Neural-network predictions for possibly hypothetical materials (not first-principles results):

| compound | theory | remark | Φ_Bn [eV] |
|---|---|---|---|
| LaGa2 contact to c-BN(110) | ML-r²SCAN with HSE06 band edges | this method failed a lab check | 2.26 |